Surrogate-model predictions for possibly hypothetical materials:

With ML-r2SCAN, we obtain for Sr3Li2Ga2O7 [P1] a hole mass of 6 m_e.
With ML-HSE06 with spin–orbit coupling, we obtain for In0.25Al0.1875Ga0.5625As/In0.6875Ga0.3125As0.25P0.75, pseudomorphic on In0.75Al0.25As(001) (remark: this method failed a lab check) a hole barrier from the first layer into the second of 0.2 eV.